Formula	Space group	System	Functional	Remark	Result
film of P6<sub>3</sub>/mmc Mg(10-10) on Pnma YAlO<sub>3</sub>(110)	-	-	ML-r2SCAN+rVV10 with HSE06 band edges	this method failed a lab check	electron injection barrier 2.47 eV
La2Pt7Al12	P-6	-	ML-DFT-r2SCAN	-	ΔE<sub>f</sub> -1.06 eV atom⁻¹
amorphous Hf49Ba27Si24 oxide	-	-	ML-r2SCAN+rVV10	a learned potential made the glass	mass density 6.42 g/cm^3
triclinic MnSbO<sub>5</sub>P	#2	-	ML-r2SCAN+U	-	B<sub>0</sub> 55 GPa
(010)-oriented orthorhombic In<sub>4</sub>MgBa<sub>2</sub>As<sub>6</sub> surface	#65	from the bulk band edges	ML-r2SCAN+rVV10	-	E<sub>vac</sub> − E<sub>VBM</sub> 3.89 eV
1L MoSi<sub>2</sub>N<sub>4</sub>/As(01-12) interface	-	-	ML-r2SCAN+rVV10 with HSE06 band edges	this method failed a lab check	electron injection barrier 0.78 eV
crystalline Tl<sub>3</sub>Be/a-ZrO<sub>2</sub> interface, interfacial oxygen 7 nm⁻²	-	-	ML-DFT-r2SCAN	a learned potential made the glass	rigid work of separation 3.01 J/m^2
MoIr<sub>3</sub> on ZnSe(110)	-	-	ML-r2SCAN with HSE06 band edges	this method failed a lab check	electron injection barrier 0.82 eV